These calculated values have been blurred a little, so none is exact

At the approximate hybrid DFT (HSE06) level, a pair made of Se incorporated on the S sublattice and Ti incorporated on the Mo sublattice (Se(S)–Ti(Mo)) in molybdenite (MoS2) (#194) shows an E_bind ((Se(S)–Ti(Mo)) (q = -1) formed from Se(S) (q = 0) + Ti(Mo) (q = -1), > 0 is attractive) of -0.18 eV. According to approximate hybrid DFT (HSE06), a pair made of Si incorporated on the In sublattice and Si incorporated on the In sublattice (Si(In)–Si(In)) in bixbyite In2O3 has an E_bind ((Si(In)–Si(In)) (q = +3) formed from Si(In) (q = +1) + Si(In) (q = +1) + h⁺, > 0 is attractive) of 1.26 eV. According to approximate hybrid DFT (HSE06), a pair made of substitutional Ga and substitutional S (Ga(Ge)–S(Ge)) in Ge has an E_bind (E_F at the VBM, > 0 is attractive) of 1.1 eV. At the approximate hybrid DFT (HSE06) level, Al on Ga's site next to Mn on Ga's site in wurtzite GaN (P63mc) shows an E_bind (neutral defects, > 0 is attractive) of -0.04 eV. According to approximate hybrid DFT (HSE06), a pair made of C incorporated on the N sublattice and Zn incorporated on the Al sublattice (C(N)–Zn(Al)) in AlN has an E_bind ((C(N)–Zn(Al)) (q = -2) formed from C(N) (q = -1) + Zn(Al) (q = -1), > 0 is attractive) of -0.9 eV. According to approximate hybrid DFT (HSE06), a pair made of Ti incorporated on the Hf sublattice and a missing O atom (Ti(Hf)–v(O)) in ferroelectric orthorhombic HfO2 has an E_bind ((Ti(Hf)–v(O)) (q = +1) formed from Ti(Hf) (q = -1) + v(O) (q = +2), > 0 is attractive) of 1.13 eV. According to approximate hybrid DFT (HSE06), a pair made of substitutional As and an interstitial Ni atom (As(Si)–Ni(i)) in Si (remark: As_Si–Ni_i(0) is lower with its parts further apart) has an E_bind (neutral defects, > 0 is attractive) of 0.32 eV. According to approximate hybrid DFT (HSE06), a pair made of Al incorporated on the Ga sublattice and Sn incorporated on the Ga sublattice (Al(Ga)–Sn(Ga)) in monoclinic Ga2O3 has an E_bind (neutral defects, > 0 is attractive) of -0.45 eV. At the approximate hybrid DFT (HSE06) level, C on O's site next to interstitial H in HfZrO4 (Pc) (an ordered alloy) (remark: the host may rearrange around C_O–H_i(+7); C_O–H_i(+7) may not be converged; the host may rearrange around C_O(+6); C_O(+6) may not be converged) shows an E_bind ((C(O)–H(i)) (q = +7) formed from C(O) (q = +6) + H(i) (q = +1), > 0 is attractive) of -0.75 eV. According to approximate hybrid DFT (HSE06), a pair made of F incorporated on the O sublattice and F incorporated on the O sublattice (F(O)–F(O)) in hafnon (HfO4Si) has an E_bind (E_F at the VBM, > 0 is attractive) of -0.27 eV. According to approximate hybrid DFT (HSE06), a pair made of a missing Si atom and an interstitial H atom (v(Si)–H(i)) in zinc blende GeSi (ordered alloy structure) has an E_bind ((v(Si)–H(i)) (q = -2) formed from v(Si) (q = -1) + H(i) (q = -1), > 0 is attractive) of 1.75 eV. At the approximate hybrid DFT (HSE06) level, a pair made of Li incorporated on the Zn sublattice and Sn incorporated on the Zn sublattice (Li(Zn)–Sn(Zn)) in OZn (remark: Li_Zn probably holds its hole too weakly here) shows an E_bind ((Li(Zn)–Sn(Zn)) (q = +1) formed from Li(Zn) (q = -1) + Sn(Zn) (q = +2), > 0 is attractive) of 1.54 eV. At the approximate hybrid DFT (HSE06) level, N on O's site next to a vacancy of Sc in cubic Sc2O3 (Ia-3) shows an E_bind ((N(O)–v(Sc)) (q = +4) formed from N(O) (q = +4) + v(Sc) (q = 0), > 0 is attractive) of 5.2 eV. At the approximate hybrid DFT (HSE06) level, a pair made of N incorporated on the As sublattice and Si incorporated on the Ga sublattice (N(As)–Si(Ga)) in AsGa shows an E_bind (neutral defects, > 0 is attractive) of 0.47 eV. At the approximate hybrid DFT (HSE06) level, a pair made of Be incorporated on the Si sublattice and vanadium incorporated on the Si sublattice in 4H-CSi (#186) shows an E_bind ((Be(Si)–vanadium(Si)) (q = 0) formed from Be(Si) (q = -1) + vanadium(Si) (q = +1), > 0 is attractive) of 0.77 eV. At the approximate hybrid DFT (HSE06) level, Mg on Ga's site next to a vacancy of P in zinc-blende GaP (F-43m) (remark: v_P can rearrange into a lower defect) shows an E_bind ((Mg(Ga)–v(P)) (q = -2) formed from Mg(Ga) (q = -1) + v(P) (q = -1), > 0 is attractive) of 0.33 eV.